# A fitted model's guesses for materials that may not exist (not simulated directly)

With ML-r²SCAN, we obtain for Ni8Ge2Se [Immm] an ωp of 3.42 eV. With ML-r²SCAN, we obtain for Fe4AgAu5 [P4/mmm, tetragonal] an ωp of 6.12 eV. Calculations on Sc2Zr3Rh2 [C2/m, monoclinic] with ML-r²SCAN yield an ωp of 2.68 eV. Calculations on AgZr5Ti2 [Immm, orthorhombic] with ML-r²SCAN yield an ωp of 2.61 eV.